# Properties predicted by machine learning

compound, space group, functional, plasma energy ħω_p [eV]
TaAu2Cu2, "C2/m, no. 12", ML-DFT (r2SCAN), 4.32
Tb2LuMnB7, "Cm, no. 8", ML-DFT (r2SCAN), 1.84